# Properties predicted by machine learning for known or invented materials

ML-r2SCAN and HSE06 gives InCaCsO3 [Cmcm] an ε(0) of 10.8.

ML-r2SCAN and r2SCAN+rVV10 predicts that TaRb3Te4 [I-43m] has an ε(0) of 7.4.